Rough figures, taken from calculations and perturbed at random

At the approximate HSE06 level, the Si_Hf substitutional defect in the first coordination shell of substitutional S on the O site in monoclinic HfO2 (remark: some electrons of S_O–Si_Hf(-2) may be the host's own; some electrons of Si_Hf(-2) may be the host's own; a level of S_O–Si_Hf may be missing) shows a stabilization energy of the pair in S_O(0) + Si_Hf(-2) → S_O–Si_Hf(-2) of 1.26 eV.
At the approximate HSE06 level, the Ti_Zr substitutional defect paired with the La_Zr substitutional defect at nearest-neighbour distance in monoclinic ZrO2 (P21/c) shows a defect-pair binding energy for La_Zr(-1) + Ti_Zr(-1) → La_Zr–Ti_Zr(-2) of 0.09 eV.
At the approximate HSE06 level, substitutional Hf on the Al site as a nearest neighbour of an empty O lattice site in α-Al2O3 shows a defect-pair binding energy for Hf_Al(-1) + v_O(0) → Hf_Al–v_O(-1) of 2.54 eV.